Estimated by a model fitted to DFT

[ML-predicted r²SCAN+rVV10] Fm-3m Al(111) on Pnma Ir2Si(100): work of separation = 4.6 J/m²
[ML-predicted r²SCAN+rVV10] Fm-3m Ag(100) on C2/c Pd5B2(201): work of separation = 2.6 J/m²